Values estimated by a neural network for known or invented materials (not simulated directly)

At the ML-r2SCAN+rVV10 level, the interface between Os(0001) and Al-terminated Ti₂AlC(0001) (remark: this method failed a lab check) shows a separation work of 4.66 J/m2.
At the ML-r2SCAN level, HgGaWO₅H [Pnma] shows an ion-clamped dielectric constant (r²SCAN) of 4.49.
At the ML-r2SCAN level, Si₃PtO₈ [Pm] (remark: without LO-TO splitting) shows a top zone-centre optical mode of 1122 cm-1.
At the ML-r2SCAN+rVV10 level, MgAg₂GeS₄ [I-4] shows a predicted bandgap of 1.73 eV.
At the ML-r2SCAN+rVV10 level, a-Si₂₀.₂Al₁₁.₈P₂.₈O₆₅.₂ (remark: a learned potential made the glass) shows a formation energy per atom of -2.97 eV per atom.
At the ML-r2SCAN with HSE06 band edges level, an oxygen monovacancy in VAgO₃ [C2/m] (in the growth that favours it most) (remark: further charges may be stable) shows a formation energy (EF = Eg/2) of 1.22 eV.
At the ML-r2SCAN+rVV10 level, the interface between Tl(0001) and TiO2-terminated BaTiO₃(001) (remark: this method failed a lab check) shows a separation work of 0.73 J/m2.
At the ML-r2SCAN+U+rVV10 level, Mn₂Ca₄NCl₉ [P-42₁m] shows a G of 18.4 GPa.
According to an ML model of a learned potential, a-GaSeS (atomic ratio Ga:Se:S = 8:85:7) has a volumetric mass density of 4.03 g/cc.
According to ML-r2SCAN, a Mo₄Fe₁₁CO₆(100) slab [P4/mbm] has a vacuum work function of 4.36 eV.
According to ML-PBEsol, Sn₄Ge₂Si₄SbS [Amm2] has a predicted bandgap of 0.00 eV.
According to ML-HSE06 + spin-orbit coupling, the Ge/AlAsP (43.75% P) interface on a (001) Si₀.₂₅Ge₀.₇₅ substrate (remark: this method failed a lab check) has a ΔEc (AlAs₀.₅₆₂₅P₀.₄₃₇₅ relative to Ge) of -0.29 eV.
At the ML-r2SCAN level, a TaHf₅Si₄(130) slab [P4/m] shows a vacuum work function of 4.04 eV.
At the ML-r2SCAN+rVV10 level, amorphous Ba63Zn37 oxide (remark: a learned potential made the glass) shows an E-modulus of 45.1 GPa.
At the ML-r2SCAN level, Ti₃HfC₄ [Pm-3m] shows a bulk elastic modulus of 256 GPa.
According to ML-r2SCAN, a-SiO₂/a-HfO₂ (oxide layer: 50% P + 50% Ra) (remark: a learned potential made the glass; this method failed a lab check; the HfO2 is largely crystalline) has a shift in threshold voltage of -0.853 V.
At the ML-r2SCAN+rVV10 level, Rh(111) on OsO2(110) (rutile structure) (remark: this method failed a lab check) shows a separation work of 2.38 J/m2.
According to ML-HSE06, Pd8Sn3P2 [Cmmm] has a predicted bandgap of 0.00 eV.
At the ML model of an optimally tuned hybrid with spin-orbit coupling level, LaScH2O2 [P-4m2] shows a predicted bandgap of 4.78 eV.
At the ML-r2SCAN level, a MgLa₁₂Si₅(101) slab [Immm] shows a surface formation energy of 0.84 J/m2.
According to ML-r2SCANh, GaZn₂AgO₄ [I-4] has a static relative permittivity of 9.5.
At the ML-r2SCAN+rVV10 level, a-Ba₂₃.₁Ta₁₅.₄O₆₁.₅ (remark: a learned potential made the glass) shows an E-modulus of 48.3 GPa.
At the ML-r2SCAN level, Pt6In5Ge2 [P-62m] shows a predicted bandgap of 0.00 eV.
According to ML-r2SCAN+U, Fe₃₀Ga₃TlO₄₂ [Cmmm] has an electron effective mass m* of 4.0 mₑ.
According to ML-r2SCAN, Mn2Be17 [P-6m2] has an enthalpy of formation of -0.04 eV per atom.
At the ML-r2SCAN+rVV10 level, LiZn2InTe4 [I-4] shows a bulk elastic modulus of 39.3 GPa.
According to ML-r2SCAN+D3, a-GeAsTe (atomic ratio Ge:As:Te = 30:12:58) (remark: a learned potential made the glass) has a formation energy per atom of 0.07 eV per atom.
According to ML-HSE06, La2CdB10O19 [C2] has an ε_inf of 2.97.
According to an ML model of a dielectric-dependent hybrid + spin-orbit coupling, the SrSn₀.₇₅Ti₀.₂₅O₃/AgNbO₃ interface on a (001) SrZr₀.₂₅Hf₀.₇₅O₃ substrate (remark: this method failed a lab check) has a ΔEc (AgNbO₃ relative to SrSn₀.₇₅Ti₀.₂₅O₃) of -1.53 eV.
According to ML-r2SCAN, amorphous Al₂O₃ with a crystalline LuN metal gate (remark: a learned potential made the glass; this method failed a lab check) has an eWF of 3.90 eV.
At the ML-r2SCAN with HSE06 band edges level, Si on Ga's site in AgGaS2 [Pna21] (in the growth that favours it most) (remark: further charges may be stable) shows a formation energy (EF = Eg/2) of 0.28 eV.
According to ML-r2SCAN, RhCuV₃Zr [C2/m] has a room-temperature resistivity of 74 μΩ·cm.